Crystal & Method & Remark & Electron barrier [eV] \\
\hline
interface between PtAl₂ and Si(110), with In segregated at the interface & ML-r2SCAN with HSE06 band edges & this method failed a lab check & 0.67 \\
Ti2Ga3 on Ge(001) & ML-r2SCAN with HSE06 band edges & this method failed a lab check & 0.47 \\
interface between HfN and InAs(100) & ML-r2SCAN with HSE06 band edges & this method failed a lab check & -0.41 \\
interface between NbO and AlGaSb₂(110) & ML-r2SCAN with HSE06 band edges & this method failed a lab check & 0.63 \\
interface between Au₅Sn and AlGaSb₂(110) & ML-r2SCAN with HSE06 band edges & this method failed a lab check & 0.55 \\
interface between PtBi₂ and AlGaN₂(0001) & ML-r2SCAN with HSE06 band edges & this method failed a lab check & 1.48 \\
interface between RuB₂ and Si(100), with Ge segregated at the interface & ML-r2SCAN with HSE06 band edges & this method failed a lab check & 0.55 \\
ZrB12 on ZnS(001) & ML-r2SCAN with HSE06 band edges & this method failed a lab check & 0.89 \\
interface between YH₂ and 3C-SiC(110) & ML-r2SCAN with HSE06 band edges & this method failed a lab check & 0.67 \\
Zr3Cu4Si2 on InAlP2(001) & ML-r2SCAN with HSE06 band edges & this method failed a lab check & 1.00 \\
Lu5Si3 on BAs(001) & ML-r2SCAN with HSE06 band edges & this method failed a lab check & 0.98 \\
interface between Ti₂N and GaAs(100) & ML-r2SCAN with HSE06 band edges & this method failed a lab check & 0.61 \\
Ni3Sb on AlSb(110) & ML-r2SCAN with HSE06 band edges & this method failed a lab check & 0.91 \\
interface between TiAl₂ and CdZnTe₂(110) & ML-r2SCAN with HSE06 band edges & this method failed a lab check & 0.48 \\
HfGa3 on diamond(111) & ML-r2SCAN with HSE06 band edges & this method failed a lab check & 4.09 \\
interface between WIr₃ and ZnO(0001̄) & ML-r2SCAN with HSE06 band edges & this method failed a lab check & 0.17 \\